Estimates for ideal, clean interfaces

compound, functional, remark, work of separation per unit area [J m-2]
Pm-3n Mo3Ge(111) on Cmcm CaSO4(100), ML-predicted r2SCAN+rVV10, this method failed a lab check: work of separation, 0.81